Rough figures, taken from calculations and perturbed at random

compound	space group	system	theory	remark	result
zinc-blende InP	-	platinum diffusing interstitially, net charge 0	approximate DFT-r2SCAN	-	migration barrier for 3D percolation 0.94 eV
BeO	P63mc	C migration by the vacancy mechanism, wurtzite, on O's site, paired with a vacancy of O, charge -2	approximate DFT-r2SCAN	At the highest saddle the closed shell isn't the lowest electronic state	migration energy for two-dimensional diffusion in the (0 0 1) plane 5.54 eV
LiTaO3	R3c	H migration by the interstitial mechanism, rhombohedral, charge +1	approximate DFT-r2SCAN	-	migration barrier along [1 -1 -1] 0.4 eV
rutile TiO2	-	vacancy-mediated silicon diffusion on the titanium sublattice, net charge -4	approximate DFT-HSE06	-	migration barrier for 3D percolation 1.27 eV